Neural-network predictions (not first-principles results).

ML-r2SCAN+U run on Ge1 O6 Pd2 (P-1), at 300 K finished: κ_lat without phonon-isotope scattering = 47 W/(m·K)
ML-r2SCAN run on Cd3 Cr9 S15 Te1 (P1), temperature: 300 finished: directionally averaged lattice thermal conductivity κl at 300 K for a monoisotopic composition (Peierls–Boltzmann equation, r2SCAN) = 6.0 W/(m·K)
ML-r2SCAN run on Cs1 Rb1 Se3 Ti1 (P2_1/c), temperature: 300 finished: directionally averaged lattice thermal conductivity κl at 300 K for a monoisotopic composition (Peierls–Boltzmann equation, r2SCAN) = 0.37 W/(m·K)
ML-r2SCAN+rVV10 run on Al1 Cs1 S4 (P4/ncc), temperature: 300 finished: directionally averaged lattice thermal conductivity κl at 300 K for a monoisotopic composition (Peierls–Boltzmann equation, r2SCAN) = 1.57 W/(m·K)